Machine-learning estimates for real and hypothetical materials (not first-principles results):

## Bi2PRh3 [Cmcm]
ML-DFT-r2SCAN results
average linear thermal expansion coefficient at 300 K: 11.4 ppm/°C

## Fe2PtAl2P2 [Cmmm]
ML-DFT-r2SCAN results
bulk modulus K: 153 GPa

## Rb2ZnF4 [I4/mmm], (116) face
ML-DFT-r2SCAN results
surface energy σ: 0.36 J/m²

## cubic zirconium nitride (100) covered by monoclinic niobium diarsenide (20-1)
ML-r2SCAN+rVV10 results
remark: this method failed a lab check
W_sep: 1.96 J/m²